# Neural-network predictions for possibly hypothetical materials (not calculations)

| formula | symmetry | system | method | remark | result |
|---|---|---|---|---|---|
| MgZnTeS | R3m | - | ML-r2SCAN, quasi-harmonic to first order | - | average linear CTE at 300 K (r2SCAN) 7.2 10⁻⁶/K |
| triclinic YGa2O6(100) surface | P-1 | from the bulk band edges | ML-HSE06 hybrid DFT | - | ionization potential 7.49 eV |
| Nb3SBr7 in bilayer form | - | - | ML-r2SCAN+rVV10 | this method failed a lab check | separation energy per unit area 0.248 J/m2 |
| WIr on CdS(0001) | - | - | ML-r2SCAN with HSE06 band edges | this method failed a lab check | Schottky barrier to the conduction band -0.01 eV |
| amorphous As41Si10Te41Se8 | - | - | ML-HSE06 hybrid DFT | a learned potential made the glass | predicted E_g (without band tails) 1.59 eV |
| monoclinic GaAl2As3 | Cc | point defect Pm_{Ga}, defect formation energy minimized over growth conditions | ML-r2SCAN with HSE06 band edges | further charges may be stable | energy of defect formation with the Fermi level at the gap centre 2.56 eV |
| Sr2Ba3AuAs4 | P-4m2 | - | ML-r2SCAN meta-GGA | - | formation energy from the elements -1.22 eV/atom |
| orthorhombic Na4Bi3 | Immm | - | ML-r2SCAN meta-GGA | - | predicted bandgap 0.00 eV |